Estimates from a network trained on simulations for real and hypothetical materials

an ML model of a learned potential predicts that amorphous Ta95Yb5 oxynitride with 12% N has a density (d) of 6.1 g/cm3.

ML-r2SCAN and r2SCAN+rVV10 gives BiInS3 in Pnma a clamped-ion dielectric permittivity ε(∞) of 9.

ML-r2SCAN predicts that the (10-10) surface of Ge3SiTe5 in P-3 has a workfunction of 4.6 eV.

ML-r2SCAN predicts that a neutral sulfur monovacancy in Ni3 S3 U1 in I4132 (S-rich regime) has a ΔE_f of 3.5 eV.

ML-HSE06 gives Hf1 Li2 S3 in R3 an estimated band gap E_g of 2.8 eV.

ML-r2SCAN gives Ir1 Ni1 P1 (110) in Pmn21 a workfunction of 5.0 eV.

ML-r2SCAN gives Au1 Si4 Zn1 (110) in F-43m a surface energy per unit area of 0.8 J m⁻².

ML-r2SCAN+rVV10 with HSE06 band edges predicts that Na(110)/FeAs2(101), lattice match 2 (remark: this method failed a lab check) has an n-type SBH of 0.8 eV.